Properties predicted by machine learning for possibly hypothetical materials (not calculations).

Li3InP2 [I-42d] | ML-r2SCAN meta-GGA | isotopically pure average lattice thermal conductivity at 300 K (r2SCAN, BTE) 2.96 W/(m K)
Ga2Si2O7 [#15] | ML-r2SCAN+rVV10 | isotopically pure average lattice thermal conductivity at 300 K (r2SCAN, BTE) 12.8 W/(m K)
Nb5Ta2Zr5O5N15 [#8], temperature: 300 | ML-r2SCAN meta-GGA | isotopically pure average lattice thermal conductivity at 300 K (r2SCAN, BTE) 9.0 W/(m K)
Li5B2Pt3Rh3O16 [Imma], at 300 K | ML-r2SCAN meta-GGA | monoisotopic lattice thermal conductivity 18.3 W/(m K)
Mn4Sr3BaO12 [#166], calculated at 300 K | ML-r2SCAN meta-GGA | monoisotopic lattice thermal conductivity 3.6 W/(m K)
WCuCa2O6 [#6], calculated at 300 K | ML-r2SCAN meta-GGA | monoisotopic lattice thermal conductivity 2.99 W/(m K)
TcRb2F6 [#164], calculated at 300 K | ML-r2SCAN meta-GGA | monoisotopic lattice thermal conductivity 1.00 W/(m K)
Co2Ra3H12 [#164], calculated at 300 K | ML-r2SCAN meta-GGA | monoisotopic lattice thermal conductivity 3.9 W/(m K)
Sr3O2F2 [#164], calculated at 300 K | ML-r2SCAN meta-GGA | monoisotopic lattice thermal conductivity 4.8 W/(m K)
La3Sc3Sb2Te12 [P-3m1] | ML-r2SCAN+rVV10 | isotopically pure average lattice thermal conductivity at 300 K (r2SCAN, BTE) 1.28 W/(m K)
La5Gd3O12 [#217], calculated at 300 K | ML-r2SCAN meta-GGA | monoisotopic lattice thermal conductivity 3.9 W/(m K)
orthorhombic TiLa2O5 | ML-r2SCAN meta-GGA | isotopically pure average lattice thermal conductivity at 300 K (r2SCAN, BTE) 2.80 W/(m K)
Cr3Al3Y4F30 [#148], calculated at 300 K | ML-r2SCAN meta-GGA | monoisotopic lattice thermal conductivity 1.96 W/(m K)
GeSi2Te4SeS [#24], temperature: 300 | ML-r2SCAN+rVV10 | isotopically pure average lattice thermal conductivity at 300 K (r2SCAN, BTE) 1.49 W/(m K)
Sc6Li9Sb3O22 [#25] | ML-r2SCAN+rVV10 | isotopically pure average lattice thermal conductivity at 300 K (r2SCAN, BTE) 3.9 W/(m K)
Bi3LuS6 [P21/m], at 300 K | ML-r2SCAN+rVV10 | monoisotopic lattice thermal conductivity 1.14 W/(m K)